Na2FeO2 (space group P-3m1) by ML-r2SCAN+U → second-order elastic constant C13 33 GPa